Estimates, from a fitted model

For each compound: ML-estimated optical refractive index; ML-estimated bulk modulus [gigapascals]; ML-estimated bandgap [electronvolts]
Ni3S2O9, 1.8 93 4.39
Ba0.872Mn0.983Sr0.147C2O6, 1.7 71 4.65
Ba6Eu2Zr4O17, 2.0 127 3.68
Cl2Cs2Gd2O11, 1.6 35.0 5.77
SrCuGe2O6, 1.8 89 2.87
NaLi2SiAsO6, 1.6 73 5.94
Mg0.029Hf0.0218Zr0.0073Al0.942N, 2.2 196 5.72
SrSi3SnO9 [P-6c2, #188], 1.6 119 5.99
GeCa6O8, 1.8 118 5.28
K3GaP2, 2.5 22.6 1.48
CdSn(BiO3)2, 2.4 107 2.66
RbSr2Cd2P9Se27, 2.5 20.7 2.14
NH4MnBr3, 1.8 16.8 4.35
K3AsS3 [R3c], 1.9 17.0 2.98
PrAs0.2Sb0.8O4, 2.0 137 3.96
Si2As2O, 2.8 37.5 2.00
Cs2Ti2AgH4F7, 1.6 30.4 2.38
CsBGe2O6, 1.7 79 5.18
Ce2As3H5O10, 1.8 50 3.34
Sr3MgTi2O8, 2.1 141 3.66
Rb2NaFeCl6, 1.7 22.5 2.20
Pb0.4416Ba0.1104Cd0.273Sr0.175F2, 1.6 62 5.57
Li1.82Na0.18IrO3, 2.0 109 0.34
NH4HgBr3, 1.9 14.8 3.11
FeH4(BrO)2, 1.8 23.3 3.30
Br2Cl4O3, 2.0 9.4 2.58
Bi2B4Se9 [Pbam, #55], 3.1 23.2 1.45
CaPt2PbO6, 2.7 155 1.48
BaEuFeO5Zn [P4mm, #99], 2.2 115 2.54
CaBPbF6 [Fm-3m, #225], 1.5 41.1 5.89
RbCl0.95Br0.05O3, 1.5 17.4 7.34
Sr5P3O12I, 1.7 77 5.80